Within ML-r2SCAN+D3, non-crystalline S0.81Ge0.12Sb0.07 (remark: a learned potential made the glass) is found to have a formation energy per atom (ΔEf) of -0.08 eV/atom.
non-crystalline silicon aluminum oxynitride (Si0.51Al0.49O1.129N0.417) was studied in ML-r2SCAN (remark: a learned potential made the glass), where its formation energy per atom (ΔEf) equals -2.43 eV/atom.
amorphous Si92Ta8 oxynitride with 19% N was studied in ML-r2SCAN (remark: a learned potential made the glass), where its formation energy per atom (ΔEf) equals -2.47 eV/atom.
non-crystalline Se0.79Sb0.15Ga0.06 was studied in ML-r2SCAN+D3 (remark: a learned potential made the glass), where its formation energy per atom (ΔEf) equals -0.08 eV/atom.